Within ML-r²SCAN, Sn₃Ga₃Nb₄MnLa (space group No. 36) is found to have an enthalpy of formation of -0.36 eV/atom.
The (112) facet of CaPr₂BaO₅ (space group No. 140) (from the bulk band edges) was studied in ML-r²SCAN (remark: 4f levels left out), where its IP equals 4.37 eV.